Estimated by a model fitted to DFT

β-Si3N4 (space group P63/m), Ca on Si's site next to interstitial O by surrogate HSE (remark: shallow levels aren't counted) → (-2/-4) thermodynamic transition level below the conduction band edge 2.21 eV
zinc-blende gallium arsenide, Ag(Ga)–Nᵢ complex by ML-predicted HSE (remark: shallow levels aren't counted) → (0/-1) thermodynamic transition level above the valence band edge 0.25 eV
monoclinic HfO2 (space group P21/c), interstitial Cu next to interstitial N by ML-estimated HSE → binding energy Eb for Fermi energy at mid-gap (energy released on pairing) 0.86 eV
HZO (space group #7), Ag(Zr)–Mg(Hf) complex, compositionally ordered alloy by ML-estimated HSE (remark: shallow levels aren't counted) → (+1/0) thermodynamic transition level below the conduction band edge 4.98 eV
diamond cubic Si (space group Fd-3m), Cl on Si's site next to Te on Si's site by ML-HSE → binding energy Eb for neutral defects (energy released on pairing) 2.21 eV
hafnium silicate (space group #141), P(Si)–Sb(Si) complex by ML-estimated HSE (remark: shallow levels aren't counted) → (-4/-6) thermodynamic transition level below the conduction band edge 0 eV
hexagonal lanthanum oxide (space group #164), C(O)–Li(La) complex by ML-estimated HSE (remark: shallow levels aren't counted) → (0/-2) thermodynamic transition level above the valence band edge 3.59 eV
beta-gallium oxide (space group #12), Cl(O)–Re(Ga) complex by ML-HSE → binding energy Eb for neutral defects (energy released on pairing) 0.04 eV
3C-silicon carbide, vacancy-assisted diffusion of substitutional fluorine on silicon sites, q = -1 by ML-estimated r²SCAN → migration barrier 5.85 eV
C54 titanium disilicide, vacancy-assisted diffusion of substitutional iodine on silicon sites by ML-estimated r²SCAN → migration barrier 1.28 eV
cassiterite (tin dioxide), Be(Sn)–Coᵢ complex by ML-estimated HSE → binding energy Eb for Be(Sn)[-1] + Coᵢ[+2] -> (Be(Sn)-Coᵢ)[+1] (energy released on pairing) 3.27 eV
α-quartz silica (space group #154), Al(Si)–Br(O) complex by ML-estimated HSE → binding energy Eb for Al(Si)[0] + Br(O)[+1] -> (Al(Si)-Br(O))[+1] (energy released on pairing) 1.14 eV
rutile titanium dioxide, Ga(Ti)–Naᵢ complex by ML-HSE (remark: shallow levels aren't counted) → (+1/0) thermodynamic transition level above the valence band edge 0.3 eV
2H-tungsten disulfide (space group #194), P(W)–Crᵢ complex by estimated HSE → binding energy Eb for Fermi energy at mid-gap (energy released on pairing) 1.33 eV
fluorite calcium fluoride, complex formed by a vacant calcium site and interstitial vanadium by ML-predicted HSE → binding energy Eb for Fermi energy at mid-gap (energy released on pairing) 3.13 eV
ZnO (space group P63mc), Sr migration by the vacancy mechanism, wurtzite, on Zn's site, paired with a vacancy of Zn, charge -2 by ML-estimated r²SCAN → migration barrier 1.62 eV
2H-molybdenum disulfide, Be(Mo)–Liᵢ complex by ML-HSE (remark: shallow levels aren't counted) → (0/-1) thermodynamic transition level above the valence band edge 0.04 eV
bixbyite indium oxide, vacancy-assisted diffusion of substitutional iodine on oxygen sites, q = +1 by estimated HSE → migration barrier 3.05 eV
cuprite cuprous oxide, Ga(Cu)–Vac(O) complex by ML-estimated HSE (remark: shallow levels aren't counted) → (+2/+1) thermodynamic transition level above the valence band edge 0.67 eV
sinoite (disilicon dinitride oxide), Mg(Si)–O(N) complex by ML-estimated HSE → binding energy Eb for Mg(Si)[-1] + O(N)[+1] -> (Mg(Si)-O(N))[0] (energy released on pairing) 2.19 eV
α-gallium nitride, Hf(Ga)–Nᵢ complex by surrogate HSE → binding energy Eb for Hf(Ga)[+1] + Nᵢ[-1] -> (Hf(Ga)-Nᵢ)[0] (energy released on pairing) 1.47 eV
garnet YAG, migration of the selenium interstitial, q = 0 by estimated r²SCAN → migration barrier 0.78 eV
IGZO (space group #10), Hf(In)–P(In) complex, compositionally ordered alloy by estimated HSE → binding energy Eb for Hf(In)[+1] + P(In)[0] -> (Hf(In)-P(In))[+1] (energy released on pairing) 0.35 eV
monoclinic zirconia (space group #14), B(Zr)–O(Zr) complex by ML-HSE → binding energy Eb for neutral defects (energy released on pairing) 1.64 eV
cubic boron arsenide, Be(B)–N(As) complex by surrogate HSE → binding energy Eb for Be(B)[-1] + N(As)[0] -> (Be(B)-N(As))[-1] (energy released on pairing) 0.97 eV
tetragonal strontium titanate (space group #140), Fe(Ti)–Mo(Sr) complex by ML-predicted HSE → binding energy Eb for Fe(Ti)[-2] + Mo(Sr)[+1] -> (Fe(Ti)-Mo(Sr))[-1] (energy released on pairing) 0.27 eV
cubic boron nitride, Nb(B)–Hᵢ complex by ML-estimated HSE → binding energy Eb for Nb(B)[0] + Hᵢ[0] -> (Nb(B)-Hᵢ)[0] (energy released on pairing) 2.44 eV
zinc-blende SiGe, C(Si)–W(Si) complex, compositionally ordered alloy by estimated HSE → binding energy Eb for C(Si)[0] + W(Si)[0] -> (C(Si)-W(Si))[0] (energy released on pairing) 0.18 eV
zinc-blende gallium antimonide (space group #216), Hf(Ga)–I(Sb) complex by ML-estimated HSE → binding energy Eb for Fermi energy at mid-gap (energy released on pairing) -0.09 eV
α-Al2O3 (space group R-3c), Hf on Al's site next to interstitial Cr by surrogate HSE → binding energy Eb for Fermi energy at the conduction band edge (energy released on pairing) 1.41 eV
AlAs (space group F-43m), Se migration by the vacancy mechanism, zinc-blende, on As's site, paired with a vacancy of As, charge +2 by surrogate HSE → migration barrier 2.54 eV
zinc-blende gallium phosphide, migration of the tungsten interstitial, q = +6 by surrogate r²SCAN → migration barrier 2.55 eV